Machine-learning estimates, not calculations

Within surrogate hybrid DFT (HSE06), Lu on Hf's site next to interstitial N in monoclinic HfO2 [P21/c] is found to have a pairing energy for Lu<sub>Hf</sub><sup>-</sup> + N<sub>i</sub><sup>-</sup> ⇌ (Lu<sub>Hf</sub>–N<sub>i</sub>)<sup>2-</sup> (energy cost of separating the pair) of -0.07 eV.